amorphous WO₃-TiO₂-Al₂O₃-SnO₂ (molar ratio 63.9:25.1:4.7:6.3) was studied in ML-r2SCAN (remark: a learned potential made the glass), where its static dielectric constant equals 11.8.
Within ML-r2SCAN, amorphous HfO₂-doped SiO₂ (14 mol% HfO₂) (remark: a learned potential made the glass) is found to have a static dielectric constant of 4.78.
amorphous Y₀.₆₉Al₀.₁₉P₀.₁₂O₀.₆₅N₀.₆₅ was studied in ML-r2SCAN (remark: a learned potential made the glass), where its static dielectric constant equals 18.0.
amorphous Ga₂O₃-ZnO-In₂O₃ (34.3 mol% Ga₂O₃ and 11.7 mol% In₂O₃, balance ZnO) was studied in ML-r2SCAN (remark: a learned potential made the glass), where its static dielectric constant equals 12.7.